Machine-learning estimates, not calculations

1. PdCoO2(01-15)/hexagonal Co(0001) junction: surrogate r2SCAN+rVV10 ideal work of separation (W_sep) 2.37 J m⁻²
2. Ir(111)/hexagonal YSi2(10-11) junction: surrogate r2SCAN+rVV10 ideal work of separation (W_sep) 4 J m⁻²
3. NiMnSb(110)/As2S3(010) junction: surrogate r2SCAN+rVV10 (remark: this method failed a lab check: work of separation) ideal work of separation (W_sep) 1.27 J m⁻²
4. P4/mbm Hf3Si2(100) on I-42d CuAlTe2(110): surrogate r2SCAN+rVV10 (remark: this method failed a lab check: work of separation) ideal work of separation (W_sep) 1.95 J m⁻²